formula  space group  system  functional  remark  result
Mg3Sc3Ga2WN9  P31  -  ML-DFT (r2SCAN)  -  shear modulus 74 GPa
Ca8Mg3BiTe2As2  I-42d  -  ML-r2SCAN+rVV10  -  formation energy -1.0 eV per atom
a-In$_{24.3}$Ti$_{8.2}$Ge$_{4.9}$O$_{62.6}$  -  -  ML-r2SCAN+rVV10  a learned potential made the glass  Young's modulus 106 GPa
orthorhombic aluminum zirconium nitride AlZr$_{6}$N$_{4}$  Cmcm  neutral vacancy on the nitrogen sublattice, in the nitrogen-rich limit  ML-DFT (r2SCAN)  -  formation energy 3.6 eV
tetragonal V-Cu-Ni compound V$_{5}$Cu$_{4}$Ni$_{3}$  I4/mcm  paired Ni-on-V and V-on-Ni antisites, charge: 0  ML-DFT (r2SCAN)  -  energy to exchange two nearby atoms 0.3 eV
tetragonal Au-Ti-Ga compound Au$_{2}$TiGa  P4/mmm  -  ML-DFT (r2SCAN)  -  formation energy -0.3 eV per atom
ZnO (0001)/Zr$_{3}$Si$_{2}$ interface  -  -  ML-r2SCAN with HSE06 band edges  this method failed a lab check  electron barrier -0.7 eV
single-layer BiOI supported on PdTe$_{2}$  -  -  ML-r2SCAN+rVV10 with HSE06 band edges  this method failed a lab check  electron barrier -0.1 eV